Formula & Method & Remark & Young's modulus [GPa] \\
\hline
amorphous Zr60W40 & ML-r2SCAN & a learned potential made the glass; the modulus is about 15% above a fully relaxed glass's & 92 \\
glassy ZnSnGaO$_{x}$ (Zn:Sn:Ga = 61:22:17) & ML-r2SCAN+rVV10 & a learned potential made the glass & 107 \\
melt-quenched amorphous Mo–W (67 at.% Mo and 33 at.% W) & ML-r2SCAN & a learned potential made the glass; the modulus is about 15% above a fully relaxed glass's & 190 \\
melt-quenched amorphous Nb–Ni–P (49 at.% Nb, 44 at.% Ni and 7 at.% P) & ML-r2SCAN & a learned potential made the glass; the modulus is about 15% above a fully relaxed glass's & 140 \\
glassy InGeSnWO$_{x}$ (In:Ge:Sn:W = 52:24:14:10) & ML-r2SCAN+rVV10 & a learned potential made the glass & 93 \\
amorphous Ge20Zr14Ti36Se30 & ML-r2SCAN+rVV10 & a learned potential made the glass & 90 \\
amorphous Hf68Sb32 oxide & ML-r2SCAN+rVV10 & a learned potential made the glass & 124 \\
glassy Si-Sr-B-O-N (cation ratio Si:Sr:B = 83:9:8, N/(N+O) = 0.4) & ML-r2SCAN+rVV10 & a learned potential made the glass & 112 \\
amorphous Hf88Ta12 oxide & ML-r2SCAN+rVV10 & a learned potential made the glass & 146 \\
melt-quenched amorphous Ti–Zr–B (64 at.% Ti, 19 at.% Zr and 17 at.% B) & ML-r2SCAN & a learned potential made the glass; the modulus is about 15% above a fully relaxed glass's & 104 \\
glassy Hf-Zr-O-N (cation ratio Hf:Zr = 66:34, N/(N+O) = 0.88) & ML-r2SCAN+rVV10 & a learned potential made the glass & 167 \\
glassy Si-Al-O-N (cation ratio Si:Al = 64:36, N/(N+O) = 0.45) & ML-r2SCAN+rVV10 & a learned potential made the glass & 169 \\
glassy LuSiO$_{x}$ (Lu:Si = 51:49) & ML-r2SCAN+rVV10 & a learned potential made the glass & 93 \\
amorphous Hf71P17In12 oxide & ML-r2SCAN+rVV10 & a learned potential made the glass & 118 \\
amorphous Mo67B22Ti8W3 & ML-r2SCAN & a learned potential made the glass; the modulus is about 15% above a fully relaxed glass's & 208 \\
glassy Ge–As–Te–Se (30 at.% Ge, 13 at.% As, 31 at.% Te and 26 at.% Se) & ML-r2SCAN+rVV10 & a learned potential made the glass & 21 \\
glassy InAlSiO$_{x}$ (In:Al:Si = 55:36:9) & ML-r2SCAN+rVV10 & a learned potential made the glass & 113 \\
glassy tin magnesium gallium oxide (Mg/(Sn+Mg+Ga) = 0.11, Ga/(Sn+Mg+Ga) = 0.05) & ML-r2SCAN+rVV10 & a learned potential made the glass & 130 \\
glassy Sn-B-O-N (cation ratio Sn:B = 78:22, N/(N+O) = 0.65) & ML-r2SCAN+rVV10 & a learned potential made the glass & 90 \\
melt-quenched amorphous Mg–Ge–B (67 at.% Mg, 4 at.% Ge and 29 at.% B) & ML-r2SCAN & a learned potential made the glass; the modulus is about 15% above a fully relaxed glass's & 54 \\
glassy La–Si–As–Se (9 at.% La, 22 at.% Si, 24 at.% As and 45 at.% Se) & ML-r2SCAN+rVV10 & a learned potential made the glass & 22 \\
amorphous In50Zn26Sn24 oxide & ML-r2SCAN+rVV10 & a learned potential made the glass & 110 \\
amorphous H27B47Si26 at 2.020 g/cm³ & ML-r2SCAN+rVV10 & a learned potential made the glass & 114 \\
glassy In–N (47 at.% In and 53 at.% N, 2.539 g/cm3) & ML-r2SCAN+rVV10 & a learned potential made the glass & 126 \\
melt-quenched amorphous Ca–Ba–Al (71 at.% Ca, 16 at.% Ba and 13 at.% Al) & ML-r2SCAN & a learned potential made the glass; the modulus is about 15% above a fully relaxed glass's & 18 \\
glassy Cu–Si–N–H (61 at.% Cu, 18 at.% Si, 16 at.% N and 5 at.% H, 2.098 g/cm3) & ML-r2SCAN+rVV10 & a learned potential made the glass & 102 \\
amorphous Pb68B24Fe8 oxide & ML-r2SCAN+rVV10 & a learned potential made the glass & 34 \\
glassy ZnBiWO$_{x}$ (Zn:Bi:W = 55:33:12) & ML-r2SCAN+rVV10 & a learned potential made the glass & 58 \\
amorphous Zn46Al30Ge24 oxide & ML-r2SCAN+rVV10 & a learned potential made the glass & 98 \\
amorphous Si12Se82S6 & ML-r2SCAN+rVV10 & a learned potential made the glass & 11 \\
glassy Hf-Y-Al-O-N (cation ratio Hf:Y:Al = 70:22:8, N/(N+O) = 0.5) & ML-r2SCAN+rVV10 & a learned potential made the glass & 148 \\
melt-quenched amorphous Co–Ta–Al (53 at.% Co, 25 at.% Ta and 22 at.% Al) & ML-r2SCAN & a learned potential made the glass; the modulus is about 15% above a fully relaxed glass's & 166 \\